# Learned estimates of DFT results

| crystal | symmetry | theory | remark | result |
|---|---|---|---|---|
| amorphous As9Ge23Se68 | - | ML-HSE06 | a learned potential made the glass | predicted E_g excluding tail states 2.4 eV |
| ZnInSeN | Pmc21 | ML-r²SCAN | - | optical dielectric constant 7.7 |
| HfMo2/GaAs(100) stack | - | ML-r2SCAN with HSE06 band edges | this method failed a lab check | n-type Schottky barrier height 0.5 eV |
| Nb2Se3/3C-SiC(100) stack | - | ML-r2SCAN with HSE06 band edges | this method failed a lab check | n-type Schottky barrier height 0.2 eV |
| CuZn3InS5 | P1 | ML-r2SCAN and r2SCAN+rVV10 | - | optical dielectric constant 6.3 |
| amorphous Si90Sr10 oxynitride with 62% N | - | ML-r2SCAN with HSE06's shift | a learned potential made the glass; this method failed a lab check | predicted Tauc-plot optical bandgap 4.9 eV |
| Pd2AuZn | P4/mmm | ML-r²SCAN | - | bulk elastic modulus 163 GPa |
| crystalline Mo3ZrAl4/ZrO2 interface, with 4.5 interfacial O atoms per nm² | - | ML-r²SCAN | a learned potential made the glass; this method failed a lab check | effective work function (EWF) 3.9 eV |
| AcSbO2Se | Cmcm | ML-r²SCAN | - | m_h* 1.3 m_0 |
| cubic CeO2(110)/cubic ZrOS(110) junction | - | ML-r2SCAN+rVV10 with HSE06 band edges | - | valence band discontinuity ΔE_v (positive if higher in the film) -1.6 eV |
| Ca5Si4Zr | P4/mmm | ML-r²SCAN | - | predicted energy band gap 0.0 eV |
| KGeSb | Pnma | ML-HSE06 | - | optical dielectric constant 6.8 |